ML-r2SCAN+rVV10 predicts that amorphous Hf56La44 oxynitride with 44% N (remark: a learned potential made the glass) has a Young's modulus of 107 GPa.

ML-r2SCAN+rVV10 predicts that amorphous Ge45S42B13 (remark: a learned potential made the glass) has a Young's modulus of 41.4 GPa.

ML-r2SCAN+rVV10 predicts that a-Zr–In–Se (29 at.% Zr, 9 at.% In and 62 at.% Se) (remark: a learned potential made the glass) has a Young's modulus of 43.7 GPa.

ML-r2SCAN+rVV10 gives a-Y-O-N (N/(N+O) = 0.35) (remark: a learned potential made the glass) a Young's modulus of 104 GPa.

ML-r2SCAN+rVV10 predicts that amorphous Sb38Sn19Se43 (remark: a learned potential made the glass) has a Young's modulus of 26.5 GPa.

ML-r2SCAN+rVV10 predicts that a-Al-O-N (N/(N+O) = 0.22) (remark: a learned potential made the glass) has a Young's modulus of 181 GPa.

ML-r2SCAN+rVV10 gives a-BAlSrOx (B:Al:Sr = 57:38:5) (remark: a learned potential made the glass) a Young's modulus of 64 GPa.

ML-r2SCAN+rVV10 gives a-ZrTaLaOx (Zr:Ta:La = 58:26:16) (remark: a learned potential made the glass) a Young's modulus of 116 GPa.

ML-r2SCAN+rVV10 predicts that amorphous hafnium aluminum tantalum oxide (Al/(Hf+Al+Ta) = 0.17, Ta/(Hf+Al+Ta) = 0.06) (remark: a learned potential made the glass) has a Young's modulus of 150 GPa.

ML-r2SCAN+rVV10 predicts that a-Si-Al-O-N (cation ratio Si:Al = 79:21, N/(N+O) = 0.43) (remark: a learned potential made the glass) has a Young's modulus of 157 GPa.

ML-r2SCAN+rVV10 predicts that amorphous B63Na37 oxide (remark: a learned potential made the glass) has a Young's modulus of 38.3 GPa.

ML-r2SCAN+rVV10 predicts that a-LaHfWOx (La:Hf:W = 50:34:16) (remark: a learned potential made the glass) has a Young's modulus of 86 GPa.

ML-r²SCAN predicts that amorphous Fe–Cu–Si alloy (83 at.% Fe, 10 at.% Cu and 7 at.% Si) (remark: a learned potential made the glass; the modulus is about 15% above a fully relaxed glass's) has a Young's modulus of 143 GPa.

ML-r2SCAN+rVV10 gives amorphous Hf49Zr39Y12 oxide (remark: a learned potential made the glass) a Young's modulus of 141 GPa.

ML-r2SCAN+rVV10 gives a-Ge–Sb–Te–Se (6 at.% Ge, 27 at.% Sb, 27 at.% Te and 40 at.% Se) (remark: a learned potential made the glass) a Young's modulus of 18.9 GPa.

ML-r2SCAN+rVV10 gives a-InSiOx (In:Si = 67:33) (remark: a learned potential made the glass) a Young's modulus of 93 GPa.

ML-r2SCAN+rVV10 predicts that a-ZnWOx (Zn:W = 70:30) (remark: a learned potential made the glass) has a Young's modulus of 61 GPa.

ML-r2SCAN+rVV10 gives a-TaGeBiOx (Ta:Ge:Bi = 74:20:6) (remark: a learned potential made the glass) a Young's modulus of 84 GPa.

ML-r2SCAN+rVV10 gives a-InMgWOx (In:Mg:W = 66:28:6) (remark: a learned potential made the glass) a Young's modulus of 109 GPa.

ML-r2SCAN+rVV10 predicts that amorphous In50Sn32Si12W6 oxide (remark: a learned potential made the glass) has a Young's modulus of 103 GPa.

ML-r²SCAN gives amorphous Ni–Zr–Lu alloy (76 at.% Ni, 16 at.% Zr and 8 at.% Lu) (remark: a learned potential made the glass; the modulus is about 15% above a fully relaxed glass's) a Young's modulus of 109 GPa.

ML-r2SCAN+rVV10 gives amorphous Al74Si17Ge9 oxide (remark: a learned potential made the glass) a Young's modulus of 134 GPa.

ML-r²SCAN gives amorphous Mo–Al–Si alloy (59 at.% Mo, 10 at.% Al and 31 at.% Si) (remark: a learned potential made the glass; the modulus is about 15% above a fully relaxed glass's) a Young's modulus of 199 GPa.

ML-r2SCAN+rVV10 predicts that a-BaZrOx (Ba:Zr = 63:37) (remark: a learned potential made the glass) has a Young's modulus of 54 GPa.

ML-r2SCAN+rVV10 predicts that a-Zr-Ta-O-N (cation ratio Zr:Ta = 96:4, N/(N+O) = 0.23) (remark: a learned potential made the glass) has a Young's modulus of 147 GPa.

ML-r2SCAN+rVV10 gives a-Zr-Y-O-N (cation ratio Zr:Y = 62:38, N/(N+O) = 0.1) (remark: a learned potential made the glass) a Young's modulus of 130 GPa.

ML-r2SCAN+rVV10 predicts that a-In–As–Te (34 at.% In, 13 at.% As and 53 at.% Te) (remark: a learned potential made the glass) has a Young's modulus of 26.9 GPa.

ML-r2SCAN+rVV10 gives a-InAlGeOx (In:Al:Ge = 64:18:18) (remark: a learned potential made the glass) a Young's modulus of 107 GPa.

ML-r2SCAN+rVV10 predicts that a-Si–As (76 at.% Si and 24 at.% As) (remark: a learned potential made the glass) has a Young's modulus of 80 GPa.

ML-r2SCAN+rVV10 predicts that amorphous Ag13Al8Te79 (remark: a learned potential made the glass) has a Young's modulus of 26.7 GPa.

ML-r²SCAN predicts that amorphous Zr–Ta alloy (67 at.% Zr and 33 at.% Ta) (remark: a learned potential made the glass; the modulus is about 15% above a fully relaxed glass's) has a Young's modulus of 75 GPa.

ML-r2SCAN+rVV10 gives a-Ge–Se (8 at.% Ge and 92 at.% Se) (remark: a learned potential made the glass) a Young's modulus of 11.7 GPa.